formula & space group & theory & longitudinal sound speed [km/s] \\
\hline
HfZrC & P3m1 & ML-r2SCAN & 4.8 \\
Y18MgMo5O36 & P3 & ML-r2SCAN+U & 6.6 \\
BiCuSnS4 & Imma & ML-r2SCAN & 4.4 \\
Ca3La2Cu6 & R-3m & ML-r2SCAN & 3.4 \\
MgTl2Ga2MoF16 & C2/c & ML-r2SCAN & 3.2 \\
Y9GaNi14Pd2Rh4 & R-3m & ML-r2SCAN & 5.0 \\
ZrTi3 & Pmmn & ML-r2SCAN & 5.7 \\
Sr4RhO6 & R-3c & ML-r2SCAN & 5.6 \\
SrVGeO5 & C2/c & ML-r2SCAN+U & 6.3 \\
La2Bi & P4/nmm & ML-r2SCAN & 3.3 \\
AgPdSe4 & P2/m & ML-r2SCAN & 3.3 \\
TaWIr2 & P4/mmm & ML-r2SCAN & 5.2 \\
Hf6InGa & P4/mmm & ML-r2SCAN & 4.0 \\
CsTmO2 & R-3m & ML-r2SCAN & 4.6 \\
C10H8Cl2N2O3S2Sb2 & P-1 & ML-r2SCAN+rVV10 & 3.1 \\
KCr4Bi7Rh4 & P21/c & ML-r2SCAN & 2.9 \\
Nb2V5 & R-3m & ML-r2SCAN & 5.6 \\
TiSc2Ge & Cmcm & ML-r2SCAN & 6.0 \\
Ta4SiC2As & P-6m2 & ML-r2SCAN & 5.7 \\
Zr2GaSb3 & P-4m2 & ML-r2SCAN & 4.9 \\
SbO(AsO4) & Pnma & ML-r2SCAN & 5.7 \\
TbBi2O4Cl & P-1 & ML-r2SCAN & 3.7 \\
HgTaO3 & P41212 & ML-r2SCAN & 4.6 \\
Mg4Tl9CoPd15 & Im-3m & ML-r2SCAN & 3.6 \\